Crystal & Theory & Remark & Result \\
\hline
V(110) on B-ended Ta2B(001) (CuAl2 structure) & ML-r²SCAN+rVV10 & this method failed a lab check & ideal work of separation 5.65 J m-2 \\
Re contact on diamond(111) & ML-r2SCAN & - & interface energy E_int 3.72 J m-2 \\